The following values are all machine-learning estimates of the named functional's results, rather than calculations or measurements. Some random noise has been added.

As for Sb occupying one Si site at the interface of Si(110) with an overlayer of ZrVSi (remark: an idealized interface), the bulk-to-interface segregation energy with ML-predicted r2SCAN comes out at -0.77 eV.
Note that the ML-predicted r2SCAN segregation energy per atom (most stable interface position minus a position inside the semiconductor) for Be substituting for Si in the interfacial region of Hf2Ga3/Si(110) (remark: an idealized interface) is -2.5 eV.
System: W at an interstitial site at the buried interface of amorphous Hf0.7Al0.3O1.59N0.18-covered SiGe(001) (remark: an idealized interface; a learned potential made the glass); functional: ML-predicted r2SCAN; interface segregation energy (lowest-energy interface site minus semiconductor bulk site): about 0.4 eV.
The table lists the ML-predicted r2SCAN segregation energy (final minus initial energy as the dopant leaves the semiconductor interior for the best interface site) for the amorphous TiO2/Si(001) interface with the Sc_i defect (remark: an idealized interface; a learned potential made the glass) as about -3.44 eV.
The dopant segregation energy (positive if the dopant prefers the semiconductor interior to every interface site) for C at an interstitial site where VIr (relaxed from COD 2310206) meets Si(111) (remark: an idealized interface), according to ML-predicted r2SCAN, is -2.3 eV.
